However they are worded, all statements below give machine-learned estimates of the named method's results, not calculations or measurements. Some random noise has been added.

If ML-predicted HSE06 is used for Cu on the Ga sublattice next to a single Pt interstitial in zinc-blende GaP, the resulting pair stabilization energy (energy saved by combining two neutral defects into a neutral complex) is 1.9 eV.
Next is the Cl-on-O substitution in the first coordination shell of substitutional S on the O site in hafnon, HfSiO4, where ML-predicted HSE06 puts the pair binding strength (energy by which the neutral pair lies below its separate neutral constituents) at 0.28 eV.
As for Zn on the B sublattice directly beside a single Mn interstitial in BAs (F-43m), the binding energy (neutral pair relative to its separate neutral parts, positive if bound) with ML-predicted HSE06 comes out at 2.35 eV.
The ML-predicted HSE06 data give the binding energy (cost of moving the two defects far apart, all species neutral) for an extra Mo atom on the monolayer in the first coordination shell of Ru occupying one Mo site in monolayer MoSe2 as 2.1 eV.
The predicted pair binding energy (neutral charge states, negative if unbound) for Si occupying one Se site and an interstitial H atom in adjacent positions in the WSe2 (P63/mmc) lattice, using ML-predicted HSE06, is 1.8 eV.
The ML-predicted HSE06 neutral binding energy (referenced to the two isolated neutral defects, positive if pairing is favoured) for Pd at a site normally held by Sn and a single H atom replacing O in adjacent positions in the SnO lattice is 1.8 eV.
We consider Bi substituting for Te in the first coordination shell of one O atom in place of a host Mo atom in monolayer MoTe2, for which the ML-predicted HSE06 binding energy (separated minus paired, all defects neutral) is about 0.9 eV.
Question: For the H-on-Se substitution adjacent to one Cu atom in an interstitial position in ZnSe (F-43m), what is the defect binding energy (pair and separate parts all uncharged, positive means bound) in ML-predicted HSE06? Answer: about 1.8 eV.
The predicted defect-pair binding energy (all species neutral, positive for attraction) for the 1NN complex of the C-on-N substitution with an extra Li atom between lattice sites in AlN, using ML-predicted HSE06, is about 4.1 eV.
Checked the ML-predicted HSE06 pairing energy (isolated neutral defects minus neutral pair, positive if bound) for Re occupying one Zn site and Si on the S sublattice in adjacent positions in the zinc-blende ZnS lattice and got 4.6 eV.
For a single Au interstitial and a single As vacancy on neighbouring sites in zinc-blende GaAs, the ML-predicted HSE06 binding energy (energy released when two neutral defects form a neutral pair) is about 3.9 eV.
Checked the ML-predicted HSE06 neutral-pair binding energy for zinc-blende ZnTe containing a single Ni atom replacing Zn and vanadium on the Zn sublattice as nearest neighbours and got 1.1 eV.
The predicted pair stabilization energy (energy saved by combining two neutral defects into a neutral complex) for Na at an interstitial site next to Sc occupying one Ti site in rutile TiO2, using ML-predicted HSE06, is 3.3 eV.
The pair binding energy that ML-predicted HSE06 assigns to the nearest-neighbour pair of the Si-on-O substitution and Sb substituting for Al in LaAlO3 (remark: all defects neutral) is 3.6 eV.
The pair binding energy that ML-predicted HSE06 assigns to an extra Mo atom between lattice sites and an extra Zr atom between lattice sites side by side in La2O3 (remark: all defects neutral) is 0.3 eV.
For the neutral complex binding energy for the H interstitial as a nearest neighbour of a single Mo interstitial in diamond, the ML-predicted HSE06 value is about 2.42 eV.
If ML-predicted HSE06 is used for zinc-blende GaAs with substitutional C on the Ga site sitting right next to one Be atom in place of a host Ga atom, the resulting pair binding energy (neutral charge states, negative if unbound) is about 0.7 eV.
